# Learned estimates of DFT results for known or invented materials

ML-hybrid DFT (HSE06) run on Hf15AsO32 (P1) finished: estimated least direct gap = 3.16 eV
ML-DFT (r2SCAN) run on Ta3Fe2Co5Ni3Ir2Ru5 (Cmmm) finished: states at the Fermi level = 0.662 per eV per atom